Estimated by a model fitted to DFT

formula	space group	case	theory	result
o-HfO₂	#29	pair made of Sc at the Hf position and Sn at the Hf position	ML-estimated HSE06 hybrid DFT	pairing energy for Sc_Hf′ + Sn_Hf′′ ⇌ (Sc_Hf-Sn_Hf)′′′ (isolated defects minus complex) -0.15 eV
MgO	Fm-3m	Na on Mg's site next to Zr on Mg's site	ML-HSE06 hybrid DFT	pairing energy for Fermi energy at the valence band edge (isolated defects minus complex) 0.62 eV
rutile SnO₂	-	pair made of P at the Sn position and the Cl interstitial	ML-HSE06 hybrid DFT	pairing energy for P_Sn• + Clᵢ• ⇌ (P_Sn-Clᵢ)•• (isolated defects minus complex) 0.28 eV
tetragonal SrTiO3	I4/mcm	Li on Sr's site next to Li on Sr's site	ML-predicted HSE06 hybrid DFT	pairing energy for Li_Sr′ + Li_Sr′ ⇌ (Li_Sr-Li_Sr)′′ (isolated defects minus complex) -0.12 eV
ZnO	-	pair made of Nb at the Zn position and the Ni interstitial	estimated HSE06 hybrid DFT	pairing energy for Nb_Zn• + Niᵢ× ⇌ (Nb_Zn-Niᵢ)• (isolated defects minus complex) 0.17 eV
2H-WSe₂	-	pair made of Al at the W position and Ta at the W position	ML-predicted HSE06 hybrid DFT	pairing energy for Al_W′ + Ta_W′ ⇌ (Al_W-Ta_W)′′ (isolated defects minus complex) -0.46 eV
beta-Si₃N₄	-	pair made of Be at the Si position and the Be interstitial	ML-HSE06 hybrid DFT	pairing energy for Be_Si′′ + Beᵢ× ⇌ (Be_Si-Beᵢ)′′ (isolated defects minus complex) 0.67 eV
diamond cubic Si	Fd-3m	interstitial Co next to interstitial O	ML-predicted HSE06 hybrid DFT	pairing energy for Coᵢ• + Oᵢ× ⇌ (Coᵢ-Oᵢ)• (isolated defects minus complex) 0.41 eV